These calculated values have been blurred a little, so none is exact.

For the ΔEv (WSeTe relative to MoTeS) for MoTeS on WSeTe (remark: unreliable, as it has next to no gap; this method failed a lab check: barrier for holes), the approximate r²SCAN+rVV10 with HSE06 band edges value is about 0.66 eV.
If approximate r²SCAN+rVV10 with HSE06 band edges is used for a vertical SnSb2Te4/Bi2Te2S heterostructure of monolayers (remark: unreliable, as it has next to no gap; this method failed a lab check: barrier for holes), the resulting ΔEv (Bi2Te2S relative to SnSb2Te4) is about -0.9 eV.
The table lists the approximate r²SCAN+rVV10 with HSE06 band edges ΔEv (SnSe relative to InSe) for a vertical InSe/SnSe heterostructure of monolayers (remark: this method failed a lab check: barrier for holes) as about 1.61 eV.
The table lists the approximate r²SCAN+rVV10 with HSE06 band edges ΔEv (Mo0.5W0.5Se2 relative to BiOI) for a vertical BiOI/W0.5Mo0.5Se2 heterostructure of monolayers (remark: this method failed a lab check: barrier for holes) as 1.21 eV.
With approximate r²SCAN+rVV10 with HSE06 band edges, the ΔEv (ZrS2 relative to Mo0.75W0.25S2) for a vertical W0.25Mo0.75S2/ZrS2 heterostructure of monolayers (remark: this method failed a lab check: barrier for holes) is about -0.90 eV.
Checked the approximate r²SCAN+rVV10 with HSE06 band edges ΔEv (TiNBr relative to BiBrTe) for a vertical BiBrTe/TiNBr heterostructure of monolayers (remark: this method failed a lab check: barrier for holes) and got about -0.70 eV.
Approximate r²SCAN+rVV10 with HSE06 band edges puts the ΔEv (WTe2 relative to ZrSe2) for ZrSe2 on WTe2 (remark: unreliable, as it has next to no gap; this method failed a lab check: barrier for holes) at about 0.71 eV.
Applied to BiOCl on WSe2 (remark: this method failed a lab check: barrier for holes), approximate r²SCAN+rVV10 with HSE06 band edges gives the ΔEv (WSe2 relative to BiOCl) as about 2.08 eV.
For reference, the approximate r²SCAN+rVV10 with HSE06 band edges ΔEv (MoTe2 relative to HfS2) for a vertical HfS2/MoTe2 heterostructure of monolayers (remark: this method failed a lab check: barrier for holes) is about 2.0 eV.
Density functional theory with approximate r²SCAN+rVV10 with HSE06 band edges puts the ΔEv (PtSe2 relative to WTeSe) for a vertical WTeSe/PtSe2 heterostructure of monolayers (remark: this method failed a lab check: barrier for holes) at about -0.21 eV.
Estimated ΔEv (Mo0.25W0.75Te2 relative to ZrSeS) for ZrSeS on Mo0.25W0.75Te2 (remark: unreliable, as it has next to no gap; this method failed a lab check: barrier for holes) (approximate r²SCAN+rVV10 with HSE06 band edges): about 1.32 eV.
Based on approximate r²SCAN+rVV10 with HSE06 band edges, the ΔEv (WTeSe relative to PtTeSe) for a vertical PtTeSe/WTeSe heterostructure of monolayers (remark: this method failed a lab check: barrier for holes) is estimated at 0.12 eV.
For the ΔEv (PdSe2 relative to MoSTe) of a vertical MoSTe/PdSe2 heterostructure of monolayers (remark: this method failed a lab check: barrier for holes), approximate r²SCAN+rVV10 with HSE06 band edges yields about -0.94 eV.
Method: approximate r²SCAN+rVV10 with HSE06 band edges; property: ΔEv (SnSb2Te4 relative to ZnPS3); structure: ZnPS3 on SnSb2Te4 (remark: this method failed a lab check: barrier for holes); value: about 1.7 eV.
